Values estimated by a neural network for materials that may not exist (not simulated directly).

ML-r2SCAN+rVV10 predicts that zirconium magnesium oxide glass (Zr0.64Mg0.36O1.64) (remark: a learned potential made the glass) has a Young's modulus (Y) of 137 GPa. ML-DFT (r2SCAN) gives a neutral V_Zn center in trigonal In8Zn4Zr5Mg5 (space group P-3m1) (Zn-rich) a formation enthalpy of 0.73 eV. ML-r2SCAN with HSE06's shift predicts that tin zirconium zinc oxide glass (Sn0.71Zr0.17Zn0.12O1.88) (remark: a learned potential made the glass; this method failed a lab check) has an estimated Tauc gap energy ET of 2.80 eV. ML-r2SCAN+rVV10 predicts that amorphous Mo48Ba34Ti18 oxide (remark: a learned potential made the glass) has a Young's modulus (Y) of 43.7 GPa.